| formula | functional | remark | ideal work of separation [J/m2] |
|---|---|---|---|
| double-layer SnTe₂ | ML-r2SCAN+rVV10 | this method failed a lab check | 0.323 |
| double-layer CoTe₂ | ML-r2SCAN+rVV10 | this method failed a lab check | 0.786 |
| double-layer CrSe₂ | ML-r2SCAN+rVV10 | this method failed a lab check | 0.441 |
| double-layer Ti₅P₂Te₄ | ML-r2SCAN+rVV10 | this method failed a lab check | 0.379 |
| double-layer InHCl | ML-r2SCAN+rVV10 | this method failed a lab check | 0.215 |
| double-layer SiSb | ML-r2SCAN+rVV10 | this method failed a lab check | 0.275 |
| double-layer YCuP₂Se₆ | ML-r2SCAN+rVV10 | this method failed a lab check | 0.257 |
| bilayer Li2WS4 | ML-r2SCAN+rVV10 | this method failed a lab check | 0.179 |